Properties predicted by machine learning for real and hypothetical materials (not calculations)

* β-In<sub>0.5</sub>Al<sub>1.5</sub>O<sub>3</sub>/β-Al<sub>0.75</sub>In<sub>0.5</sub>Ga<sub>0.75</sub>O<sub>3</sub> interface, coherently strained to (−201)-oriented β-In<sub>0.25</sub>Ga<sub>1.75</sub>O<sub>3</sub>: an ML model of a dielectric-dependent hybrid+SOC (remark: this method failed a lab check) conduction band step from β-Al<sub>1.5</sub>In<sub>0.5</sub>O<sub>3</sub> to β-Al<sub>0.75</sub>In<sub>0.5</sub>Ga<sub>0.75</sub>O<sub>3</sub> -0.75 eV